Crystal & Space group & Theory & Result \\
\hline
Hg2SiTe4 & Pm, #6 & ML-DFT-r2SCAN & r2SCAN electronic dielectric constant 11 \\
ThTeSe2O2 & Pc, #7 & ML-DFT-r2SCAN & ε_inf 8 \\
Sr3Pt2O7 & Ccce, #68 & ML-DFT-r2SCAN & r2SCAN electronic dielectric constant 6.8 \\
V2MoO6 & P4_2/mnm, #136 & ML-DFT-HSE06 & ε_inf 7.6 \\
Ho9Ag2Ge3Te21Au & P63 & ML-DFT-r2SCAN & r2SCAN electronic dielectric constant 11 \\
Li4Mg5Tl6Se10 & P-6m2, #187 & ML-DFT-r2SCAN & r2SCAN electronic dielectric constant 7.2 \\
Be3Mn4Ti3O12Se & P-43n, #218 & ML-r²SCAN+U and HSE06 & ε_inf 3.6 \\
Mn3CoAs12H16Se24N4 & R3 & ML-DFT-HSE06 & ε_inf 6.2 \\